Surrogate-model predictions

## ZrGe2 (010)/ZnO (11-20)
ML-predicted r²SCAN+rVV10 results
remark: this method failed a lab check: work of separation
work of separation: 2.58 J/m²

## Cmcm ScSi(010) on P21/m NbSe3(10-1)
ML-predicted r²SCAN+rVV10 results
work of separation: 1.33 J/m²

## WSi2 (001)/Y2BiO2 (001)
ML-predicted r²SCAN+rVV10 results
work of separation: 2.78 J/m²

## I4/mmm WSi2(110) on Pnnm PtGe2(010)
ML-predicted r²SCAN+rVV10 results
work of separation: 2.35 J/m²